Estimated by a model fitted to DFT

When TiO2(101) [I41/amd] with a ZrTe2(0001) [P-3m1] overlayer is calculated with ML-predicted r2SCAN+rVV10 (remark: this method failed a lab check: work of separation), the work per unit area to separate the interface into two free surfaces is 0.3 J/m².
When Ir2P(110) [Fm-3m] with a ScGe2(010) [Cmcm] overlayer is calculated with ML-predicted r2SCAN+rVV10, the work per unit area to separate the interface into two free surfaces is 3.67 J/m².
We ran ML-predicted r2SCAN+rVV10 on NbRh3(100) [Pm-3m] with a Ti3Al(20-21) [P63/mmc] overlayer and found that its work per unit area to separate the interface into two free surfaces is 5.9 J/m².
We ran ML-predicted r2SCAN+rVV10 on CoPt(001) [P4/mmm] with a VN(100) [Fm-3m] overlayer and found that its work per unit area to separate the interface into two free surfaces is 3.62 J/m².
When HfO2(101) [P42/nmc] with a SrZn2As2(0001) [P-3m1] overlayer is calculated with ML-predicted r2SCAN+rVV10, the work per unit area to separate the interface into two free surfaces is 0.79 J/m².
When CoPt(001) [P4/mmm] with a TiAl(101) [P4/mmm] overlayer is calculated with ML-predicted r2SCAN+rVV10, the work per unit area to separate the interface into two free surfaces is 5.14 J/m².
We ran ML-predicted r2SCAN+rVV10 on LaN(100) [Fm-3m] with a PrPt2(100) [Fd-3m] overlayer (remark: this method failed a lab check: work of separation) and found that its work per unit area to separate the interface into two free surfaces is 2.17 J/m².
When RbSmSe2(10-14) [R-3m] with a W(110) [Im-3m] overlayer is calculated with ML-predicted r2SCAN+rVV10 (remark: this method failed a lab check: work of separation), the work per unit area to separate the interface into two free surfaces is 1.53 J/m².
We ran ML-predicted r2SCAN+rVV10 on Nb2C(100) [Pnma] with an InTe(111) [Fm-3m] overlayer and found that its work per unit area to separate the interface into two free surfaces is 2.26 J/m².
When Pnma LaBO3(101) on R-3c Ba3W2O9(01-12) is calculated with ML-predicted r2SCAN+rVV10, the work per unit area to separate the interface into two free surfaces is 0.77 J/m².
When MgAu(111) [Pm-3m] with an YSi2(10-10) [P6/mmm] overlayer is calculated with ML-predicted r2SCAN+rVV10, the work per unit area to separate the interface into two free surfaces is 1.91 J/m².
We ran ML-predicted r2SCAN+rVV10 on CuAl2(110) [I4/mcm] with a PdAs2(111) [Pa-3] overlayer and found that its work per unit area to separate the interface into two free surfaces is 2.44 J/m².
We ran ML-predicted r2SCAN+rVV10 on the AgMg(110)/Pd2Si(11−21) interface (remark: this method has passed no lab check, and failed one on pairs that react) and found that its reversible work per unit area to separate the interface into two free surfaces is 2.35 J/m².
When Tl2PtCl6(111) [Fm-3m] with an Os(0001) [P63/mmc] overlayer is calculated with ML-predicted r2SCAN+rVV10 (remark: this method failed a lab check: work of separation), the work per unit area to separate the interface into two free surfaces is 1.1 J/m².
When InP(111)B [F-43m] with a Rh(111) [Fm-3m] overlayer is calculated with ML-predicted r2SCAN+rVV10 (remark: this method failed a lab check: work of separation), the work per unit area to separate the interface into two free surfaces is 3.7 J/m².
We ran ML-predicted r2SCAN+rVV10 on MgAg(110) [Pm-3m] with a ZrN(100) [Fm-3m] overlayer and found that its work per unit area to separate the interface into two free surfaces is 1.63 J/m².
We ran ML-predicted r2SCAN+rVV10 on I-4 Ni3P(110) on P-4m2 CdZnTe2(001) [zincblende (100)] (remark: this method failed a lab check: work of separation) and found that its work per unit area to separate the interface into two free surfaces is 1.11 J/m².
We ran ML-predicted r2SCAN+rVV10 on I4/mmm WSi2(110) on Pbam Ru5Si3(110) and found that its work per unit area to separate the interface into two free surfaces is 4.79 J/m².
When Fm-3m Au(111) on R-3m PtCoO2(11-20) is calculated with ML-predicted r2SCAN+rVV10, the work per unit area to separate the interface into two free surfaces is 1.8 J/m².
When Er(0001) [P63/mmc] with a PdHg(101) [P4/mmm] overlayer is calculated with ML-predicted r2SCAN+rVV10, the work per unit area to separate the interface into two free surfaces is 3.04 J/m².
We ran ML-predicted r2SCAN+rVV10 on CaCd2P2(0001) [P-3m1] with a MgO2H2(0001) [P-3m1] overlayer and found that its work per unit area to separate the interface into two free surfaces is 0.37 J/m².
When the RuAl(110)/BaO(110) interface is calculated with ML-predicted r2SCAN+rVV10 (remark: this method failed a lab check: a work of adhesion's change between two substrates), the reversible work per unit area to separate the interface into two free surfaces is 1.25 J/m².
When the La(001)/Sc2Si2O7(110) interface is calculated with ML-predicted r2SCAN+rVV10 (remark: this method failed a lab check: a work of adhesion's change between two substrates), the reversible work per unit area to separate the interface into two free surfaces is 1 J/m².
We ran ML-predicted r2SCAN+rVV10 on RbNdO2(0001) [R-3m] with a Ba2Bi2O5(100) [P21/c] overlayer and found that its work per unit area to separate the interface into two free surfaces is 0.44 J/m².